These calculated values have been blurred a little, so none is exact.

The value we adopt for the approximate PBE0 (0/2+) CTL above the VBM of a Hf-on-Zr substitution paired with a Sc-on-Zr substitution in monoclinic ZrO2 is 1.3 eV.
The approximate r²SCAN (VASP, relaxed) value of the energy of segregation from the bulk for a-Ti0.50(Si,Ge)0.50/Si0.5Ge0.5 contact sample #1 with S_Ge at film site #6 (3 Ti + 4 Ge coordination) is -2.49 eV.
The approximate PBE0 result for the pair binding energy (positive means attraction) for (O_{N}–Si_{B})^{2-} from O_{N}^{1-} + Si_{B}^{1-} of an O-on-N substitution paired with a Si-on-B substitution in h-BN (remark: O_N–Si_B(-2) may not be converged) is 1.8 eV.
For a system consisting of monolayer HfSe2 on Ti(0001), the approximate r²SCAN+rVV10 ideal work of separation (unrelaxed) is about 2.55 J/m2.
Evaluating the pair binding energy (positive means attraction) for (N_{O}–S_{O})^{1-} from N_{O}^{1-} + S_{O}^{0} for N on O's site next to S on O's site in alpha-quartz SiO2 (P3221) with approximate r²SCAN gives about 0.04 eV.
System: antisite N on the B sublattice in h-BN (remark: the host may rearrange around N_B(-1)); functional: approximate HSE; (1-/0) CTL below the CBM: about -0.3 eV.
With approximate r²SCAN with HSE06 band edges, the Schottky barrier height for holes for amorphous HfO2 covered by crystalline W3MoN4, interfacial oxygen 4.5 nm⁻² (remark: a learned potential made the glass; doubtful) is 2.94 eV.
In the case of Ni-vacancy-assisted migration of Ni-site Sn in cubic Ni (Fm-3m, cubic, fcc), the E_m (3D) from approximate r²SCAN is about 1.3 eV.
Evaluating the (0/2+) CTL above the VBM for C on O's site next to a vacancy of O in HfZrO4 (Pc, an ordered alloy) with approximate PBE0 gives 3.2 eV.
Here the minimum energy found with respect to the nearest pair for charge 0 and defect–defect distance 4.24 Å for a F-on-O substitution paired with a N-on-O substitution in cubic Y2O3 is given by approximate r²SCAN as 0.12 eV.
Here the impurity energy difference (In0.5Al0.5As bulk minus InP bulk) for Be in place of Al or In at the interface of In0.5Al0.5As on InP(001) (1.43×10¹⁴ per cm²) is given by approximate HSE as about -0.14 eV.
When a Sn substitutional paired with a Co interstitial defect in Si-I is treated with approximate HSE, the pair binding energy (positive means attraction) for neutral defects is 0.27 eV.
The average segregation energy per defect obtained with approximate r²SCAN (VASP, on a learned potential's structure, cutoff ev: 450, mesh ang: 32, semicore: True) for a Σ5(210) grain boundary in Rh with B in hole 1 and P for its roomy atom is about -0.9 eV.
Based on approximate r²SCAN, the energy to transfer the dopant from the In0.5Al0.5As interior to the interface for nitrogen substituted for arsenic at the interface of In0.5Al0.5As grown on In0.5Ga0.5As(001) (0.72×10¹⁴ cm⁻²) is estimated at about 0.06 eV.
Using approximate HSE, we find that the (1+/2+) CTL above the VBM for antisite Si on the C sublattice paired with a missing C atom in 4H-SiC (remark: Si_C–v_C can rearrange into a lower defect) is about 1.4 eV.
What does approximate HSE06 (VASP, unrelaxed) give for the energy of segregation from the bulk of As_Ge at the a-Ti0.50(Si,Ge)0.50/Si0.5Ge0.5 contact (plane 4, site 3, 1 Ge + 3 Si neighbours, sample 6)? about -0.52 eV.
